Values estimated by a neural network for real and hypothetical materials (not calculations).

MnFeB in Pnma, (001) surface by ML-RPBE -> RPBE ΔE_ads(*S) -2.16 eV
KNbO3/CaZrO3 interface on PbSnO3(001) by an ML model of a dielectric-dependent hybrid + SOC (remark: this method failed a lab check) -> ΔEc (second layer relative to the first layer) 2.68 eV
amorphous Hf51Al28Sc21 oxide by ML-r2SCAN+rVV10 (remark: a learned potential made the glass) -> formation energy -3.62 eV per atom
NaTaO3 (sodium tantalate) in R-3c, No. 167, (11-20) facet by ML-r2SCAN+U -> ionization potential 6.98 eV
orthorhombic BeO2H2(011) with a trigonal Ti6O(0001) overlayer by ML-r2SCAN+rVV10 (remark: this method failed a lab check) -> W_sep 1.68 J/m²
β-Al0.5In0.25Ga1.25O3/β-Ga1.25Al0.75O3 interface on β-Al1.25In0.5Ga0.25O3(010) by an ML model of a dielectric-dependent hybrid + SOC (remark: this method failed a lab check) -> ΔEv (first layer relative to the second layer) 0.07 eV
SnAgIn2Zn6Li2Sr3 in P1, No. 1 by ML-DFT-r2SCAN -> predicted Eg 0.00 eV
Ba0.5Pb0.5Hf0.5Ti0.5O3/Ba0.5Sr0.5HfO3 on SrHf0.75Ti0.25O3(001) by an ML model of a dielectric-dependent hybrid + SOC (remark: this method failed a lab check) -> ΔEc (second layer relative to the first layer) 1.52 eV